# Estimates from a network trained on simulations (not first-principles results)

Task: estimate the ML-r2SCAN+U result for FeCrO3 (R-3) (at 300 K).
Answer: 4ph percentage of the scattering rate of heat-carrying modes 3.36

Q: What does ML-r2SCAN meta-GGA give for monoclinic Ta44WB90 (C2/m)?
A: The DFT+SOC formation energy is -0.59 eV per atom.

Task: estimate the ML-r2SCAN meta-GGA result for cubic TaNiPtAl (F-43m).
Answer: rms electron group velocity at EF 3.01 ×10⁵ m/s

Task: estimate the ML-r2SCAN+rVV10 result for triclinic Ag3In2AlO6 (P-1).
Answer: density 7.15 g/cc

Task: estimate the ML-r2SCAN meta-GGA result for tetragonal ordered Al0.4In0.6As0.5P0.5 (P4/mmm).
Answer: imaginary part of the interband dielectric function at 1.5 eV 4.74

Q: What does ML-r2SCAN meta-GGA give for trigonal strontium nickel niobate (P-3m1)?
A: The DOS effective mass m*_DOS (holes) is 4.7 m₀.

Q: What does ML-r2SCAN meta-GGA give for ScZrPtCu (Amm2)?
A: The ε″(633 nm) is 16.2.

Task: estimate the ML-r2SCAN meta-GGA result for tetragonal Ta10RhSnSb4 (I422).
Answer: imaginary part of the interband dielectric function at 1.25 eV 33.3

Q: What does ML-r2SCAN+rVV10 and r2SCAN give for monoclinic K8H4O4Sn (C2)?
A: The maximum longitudinal piezoelectric strain coefficient is 5.8 pC/N.

Task: estimate the ML-r2SCAN+rVV10 shifted to the HSE06 gap result for Ge14H6As2O4 (P-1).
Answer: η_max of an ideal 0.5 μm thick solar cell (direct transitions only) 19.6 %

Task: estimate the ML-r2SCAN+rVV10 result for TaSi2(0001) [P6422] with a LaCd(111) [Pm-3m] overlayer.
Answer: CPD -1.42 eV

Q: What does ML-r2SCAN+rVV10 give for P63/mmc Hf(0001) on P63/mmc Cd(0001)?
A: The CPD is 0.69 eV.

Task: estimate the ML-r2SCAN meta-GGA result for the neutral Ra vacancy in monoclinic BaRaTl2O5 (C2/m) (Ra-rich).
Answer: formation energy before relaxation 9.5 eV

Task: estimate the ML-r2SCAN meta-GGA result for Sc12MoC7 (R-3).
Answer: spectral reflectance R(λ) at 650 nm 44.8 %

Q: What does ML-r2SCAN meta-GGA give for BaBe2MoN4 (Pmn21)?
A: The highest polar LO phonon frequency is 1009 cm-1.

Task: estimate the ML-r2SCAN shifted to the HSE06 gap result for tetragonal RaMg3Zr4O12 (P4/mmm).
Answer: direct absorption coefficient at 589 nm 0.0 per μm

Task: estimate the ML-r2SCAN+rVV10 with HSE06 band edges result for Pd(110) [Fm-3m] on top of InSb(110) [F-43m] (remark: this method failed a lab check).
Answer: Schottky barrier to the valence band 0.21 eV

Q: What does ML-r2SCAN shifted to the HSE06 gap give for monoclinic strontium magnesium tungstate (C2/m)?
A: The n(589 nm) is 2.08.

Task: estimate the ML-r2SCAN meta-GGA result for La3Ga17Pd16Pt4 (Cm).
Answer: CIELAB lightness L* 79.2

Task: estimate the ML-r2SCAN meta-GGA result for LiSbWO6 (P-421m).
Answer: maximum longitudinal piezoelectric strain coefficient 3.8 pC/N

Task: estimate the ML-r2SCAN meta-GGA result for orthorhombic TaFeN3 (Cmcm).
Answer: Poisson coefficient 0.285

Task: estimate the ML-HSE06 hybrid DFT result for the monoclinic lithium fluorosulfonate (010) surface (P21/c) (from the bulk band edges).
Answer: CBM depth below vacuum 1.32 eV

Q: What does ML-r2SCAN+U give for CoTa2F12 (P-1)?
A: The κ_min is 0.638 W/(m K).

Q: What does ML-r2SCAN+rVV10 give for melt-quenched amorphous 48.8SiO2·19Al2O3·32.1ZrO2 (remark: a learned potential made the glass)?
A: The average bond length d_avg is 1.846 Å.

Task: estimate the ML-r2SCAN meta-GGA result for monoclinic LiY2SbO6 (P21/c) (at 300 K).
Answer: median relaxation time of heat-carrying phonons 5.8 ps

Task: estimate the ML-r2SCAN meta-GGA result for orthorhombic ThAuSi (P21212).
Answer: figure of merit ρ0λ 27.9 ×10⁻¹⁶ Ω m²

Task: estimate the ML-r2SCAN meta-GGA result for Ag2CoAl (P4mm).
Answer: Poisson coefficient 0.325

Q: What does ML-r2SCAN meta-GGA give for Y5HfGa3Cu3Pt9 (Cmme)?
A: The lowest-energy plasmon is 13.1 eV.

Q: What does ML-r2SCAN+rVV10 give for YLu3H3Br5 (C2/m)?
A: The imaginary part of the interband dielectric function at 0.75 eV is 3.98.

Q: What does ML-r2SCAN meta-GGA give for monoclinic Sr2Sc2Ag3RhO8 (P21/m)?
A: The non-SOC r2SCAN band gap is 1.59 eV.

Task: estimate the ML-r2SCAN meta-GGA result for Ac2YBiO6 (P21) (at 300 K).
Answer: heat-capacity-weighted anharmonic phonon linewidth as a percentage of frequency 4.91

Q: What does ML-r2SCAN meta-GGA give for hexagonal Cu2Ge (P-62m)?
A: The ε″(633 nm) is 24.0.